{"compound": "monoclinic Sc3Hf2In4", "space_group": "C2/m", "method": "ML-r2SCAN", "predicted band gap [eV]": 0.00}
{"compound": "tetragonal Ga4CSb2Te", "space_group": "I-42m", "method": "ML-r2SCAN+rVV10", "mean lattice thermal conductivity with one isotope of each element at 300 K by the Boltzmann equation in r2SCAN [W/(m K)]": 13.0}
{"compound": "cubic ZrTl13", "space_group": "Fm-3c", "system": "v_Zr[0] center, Zr-rich chemical potentials", "method": "ML-r2SCAN", "defect formation energy [eV]": 0.97}
{"compound": "orthorhombic PbV2O4", "space_group": "Cmcm", "system": "(1 1 1) facet", "method": "ML-r2SCAN", "ionization energy [eV]": 3.45}
{"compound": "amorphous sodium-arsenic-tellurium (48 at.% Na, 17 at.% As and 35 at.% Te)", "method": "ML-r2SCAN with HSE06's shift", "remark": "a learned potential made the glass; this method failed a lab check", "predicted Tauc gap [eV]": 1.49}
{"compound": "monoclinic Eu5Pu5Ag4Sb10", "space_group": "C2/m", "method": "ML-r2SCAN", "plasma frequency [eV]": 1.05}
{"compound": "triclinic Ag2BeSnSe4", "space_group": "P-1", "system": "Be_Sn center", "method": "ML-HSE06", "remark": "further charges may be stable", "transition level above valence band (0/-1) [eV]": 0.22}
{"compound": "hexagonal cesium magnesium fluoride", "space_group": "P63/mmc", "method": "ML-r2SCAN", "hole mass [m_e]": 8.4}